# Predictions of a model fitted to DFT for known or invented materials (not calculations)

| Crystal | Symmetry | Functional | Bulk elastic modulus [GPa] |
|---|---|---|---|
| AuGdTe2 | Cc | ML-r²SCAN | 37 |
| CrNaP2S6 | Fdd2 | ML-r²SCAN+rVV10 | 25 |
| TiTaNi | Fmmm | ML-r²SCAN | 189 |
| V4FeC4 | C2/m | ML-r²SCAN | 243 |